Machine-learning estimates, not calculations

| compound | symmetry | case | theory | remark | result |
|---|---|---|---|---|---|
| monoclinic ZrO2 | - | first-neighbour pair formed by In at a site normally held by Zr and substitutional C on the O site | estimated HSE06 | - | fixed-charge binding energy (q = 0) 0.71 eV |
| α-Al2O3 | - | nickel atom occupying an aluminum site beside a Ca_Al substitution | surrogate HSE06 | shallow levels aren't counted | ε(-2/-3) − E_V 7.13 eV |
| tetragonal GeO2 | - | Mg_Ge-Sr_Ge complex | ML-HSE06 | shallow levels aren't counted | (-2/-3) level measured from the valence band maximum 2.21 eV |
| diamond-cubic Ge | Fd-3m | K interstitial in the first coordination shell of a single Ge vacancy | ML-predicted HSE06 | shallow levels aren't counted | -1/-2 charge-state transition energy above the VBM 0.36 eV |
| InGaZnO4 | P2/m | single N interstitial paired with the Ti_Ga substitutional defect at nearest-neighbour distance, an ordered alloy | surrogate HSE06 | - | energy lowering upon pairing, Ti_Ga(+1) + N_i(-1) → Ti_Ga–N_i(0) 0.96 eV |
| α-quartz SiO2 | - | N-on-O substitution adjacent to Al at a site normally held by Si | ML-HSE06 | - | energy released by the reaction Al_Si(-1) + N_O(0) → Al_Si–N_O(-1) -0.15 eV |
| beta-Ga2O3 | C2/m | Mo at a Ga site beside Hf replacing a Ga atom | ML-estimated HSE06 | - | binding energy (positive if they attract) (Hf_Ga(+1) + Mo_Ga(+1) → Hf_Ga–Mo_Ga(+2)) -0.32 eV |
| beta-Si3N4 | - | substitutional scandium on the silicon sublattice paired with a vacancy on the silicon site | surrogate HSE06 | - | neutral complex dissociation energy 1.75 eV |
| zinc-blende CdTe | - | Ag_Cd-Be_Cd complex | ML-HSE06 | - | neutral binding energy 0.09 eV |
| CuAu-type InGaAs2 | - | nearest-neighbor pair of a Co_i interstitial and substitutional hafnium on the gallium sublattice, an ordered alloy | ML-HSE06 | - | binding energy of the pair in charge state +2 -0.19 eV |
| Hf0.5Zr0.5O2 in hafnia's polar orthorhombic form, with Hf and Zr in alternate (001) planes | - | Be atom occupying a Hf site paired with an Y_Hf substitution | ML-HSE06 | - | charge-conserving binding energy for Be_Hf(-2) + Y_Hf(-1) → Be_Hf–Y_Hf(-3) -0.05 eV |
| tetragonal SrTiO3 | - | Mn-on-Sr substitution and an interstitial H atom side by side | ML-HSE06 | shallow levels aren't counted | location of ε(+2/+1) above the valence band edge 1.22 eV |
| monoclinic HfO2 | - | complex of La replacing a Hf atom and Li in place of one Hf atom | ML-predicted HSE06 | - | neutral binding energy 1.52 eV |
| diamond (C) | - | interstitial H paired with In at a site normally held by C at nearest-neighbour distance | ML-estimated HSE06 | shallow levels aren't counted | ε(+1/0) − E_V 0.36 eV |
| bixbyite In2O3 | - | Al_In-H_i complex | ML-estimated HSE06 | - | binding energy (positive if they attract) (Al_In(0) + H_i(+1) → Al_In–H_i(+1)) 0.23 eV |
| zinc-blende GaP | F-43m | nearest-neighbour configuration of F on the P sublattice and W on the Ga sublattice | estimated HSE06 | - | binding energy (positive if they attract) (between neutral defects) 1.23 eV |